Estimated by a model fitted to DFT

crystal  functional  work of separation [J/m²]
Ti3Al (10-10) on top of LaPt2 (111)  ML-estimated r2SCAN+rVV10  3.4
Fm-3m LaS(100) on P4/mbm YB4(110)  ML-estimated r2SCAN+rVV10  2.1